# Surrogate-model predictions for known or invented materials

Formula & Symmetry & Method & Predicted bandgap [eV] \\
\hline
cerium actinium uranium oxide Ce$_2$AcUO$_8$ & Pmmm & ML-HSE06 & 2.0 \\
TlInMgS3 & Cmcm & ML-HSE06 & 2.3 \\
K2HI3 & Pnma & ML-HSE06 & 4.7 \\
Th$_3$Si$_2$Sn$_4$ & Immm & ML-HSE06 with spin-orbit coupling & 0.0 \\